Estimated by a model fitted to DFT

orthorhombic iridium monosilicide (101) deposited on cubic MgAu(110) | surrogate r²SCAN+rVV10 | work of separation 2.41 J/m²
hexagonal Nb<sub>2</sub>AlC(10-10) deposited on orthorhombic Pt<sub>2</sub>Ge<sub>3</sub>(100) | surrogate r²SCAN+rVV10 | work of separation 2.51 J/m²
hexagonal niobium diboride (10-11) deposited on tetragonal titanium aluminide (110) | surrogate r²SCAN+rVV10 | work of separation 3.39 J/m²
monoclinic Ni<sub>3</sub>Sn<sub>4</sub>(100) deposited on cubic hafnium carbide (100) | surrogate r²SCAN+rVV10 | work of separation 2.58 J/m²
hexagonal Pm(0001) deposited on tetragonal Mo<sub>3</sub>B<sub>2</sub>(100) | surrogate r²SCAN+rVV10 | work of separation 3.6 J/m²
cubic LaMg(100) deposited on cubic titanium carbide (100) | surrogate r²SCAN+rVV10 | work of separation 2.13 J/m²
Im-3m Mo(100) on Fd-3m LaRu2(111) | surrogate r²SCAN+rVV10 | work of separation 3.56 J/m²
Pm-3n Nb3Au(100) on Ibam Na3AgO2(001) | surrogate r²SCAN+rVV10 (remark: this method failed a lab check: work of separation) | work of separation 1.93 J/m²
Pm-3m YbIn(111) on Cmcm CaPtO3(001) | surrogate r²SCAN+rVV10 (remark: this method failed a lab check: work of separation) | work of separation 3.16 J/m²
R-3m RbTbSe2(10-14) on R-3 MgPdF6(0001) | surrogate r²SCAN+rVV10 | work of separation 1.26 J/m²
Fm-3m Au(100) on Aem2 Bi2TeO5(100) | surrogate r²SCAN+rVV10 (remark: this method failed a lab check: work of separation) | work of separation 0.64 J/m²
hexagonal lithium nitride (10-10) deposited on tetragonal RbAgO(110) | surrogate r²SCAN+rVV10 | work of separation 0.58 J/m²
cubic lithium(110) deposited on cubic cesium(110) | surrogate r²SCAN+rVV10 | work of separation 0.36 J/m²
cubic platinum(100) deposited on hexagonal LaCu<sub>2</sub>(10-11) | surrogate r²SCAN+rVV10 | work of separation 4.36 J/m²
Pm-3m VTc(110) on P63/mmc MoSe2(0001) | surrogate r²SCAN+rVV10 (remark: this method failed a lab check: work of separation) | work of separation 1.46 J/m²
aluminum(111) on a Hf-ended strontium hafnate (101) (orthorhombic perovskite type) substrate | surrogate r²SCAN+rVV10 (remark: this method failed a lab check: a work of adhesion's change between two substrates) | work of separation 1.31 J/m²
Fm-3m ZrC(100) on Ccce AuSn4(110) | surrogate r²SCAN+rVV10 | work of separation 1.8 J/m²
cubic lanthanum antimonide (100) deposited on tetragonal Rb<sub>2</sub>CaH<sub>4</sub>(001) | surrogate r²SCAN+rVV10 (remark: this method failed a lab check: work of separation) | work of separation 0.52 J/m²
Al(001) on LaAlO3(11−20) (rhombohedral perovskite structure) | surrogate r²SCAN+rVV10 (remark: this method failed a lab check: a work of adhesion's change between two substrates) | work of separation 1.33 J/m²
tetragonal Nb<sub>3</sub>B<sub>2</sub>(110) deposited on cubic boron phosphide (110) | surrogate r²SCAN+rVV10 (remark: this method failed a lab check: work of separation) | work of separation 4.19 J/m²
cubic TbHg(100) deposited on trigonal lanthanum oxyselenide (0001) | surrogate r²SCAN+rVV10 (remark: this method failed a lab check: work of separation) | work of separation 1.61 J/m²
orthorhombic Cu<sub>2</sub>SnTe<sub>3</sub>(101) deposited on tetragonal calcium molybdate (112) | surrogate r²SCAN+rVV10 (remark: this method failed a lab check: work of separation) | work of separation 0.45 J/m²
orthorhombic TaNi<sub>3</sub>(010) deposited on orthorhombic copper monotelluride (001) | surrogate r²SCAN+rVV10 | work of separation 2.06 J/m²
cubic ThRh<sub>3</sub>(110) deposited on cubic indium phosphide (110) | surrogate r²SCAN+rVV10 (remark: this method failed a lab check: work of separation) | work of separation 3.63 J/m²